Learned estimates of DFT results for possibly hypothetical materials (not simulated directly).

CdAl2SiAs4 (I-42m) by ML-r2SCAN+rVV10 (remark: without LO-TO splitting) -> top optical phonon 414 cm-1
RbTaOBr2Cl2 (C2), V_Cl defect by an ML model of the study of a defect (r2SCAN, against HSE06's band edges) (remark: further charges may be stable) -> defect's formation energy in mid-gap, under the growth that favours it 0.0 eV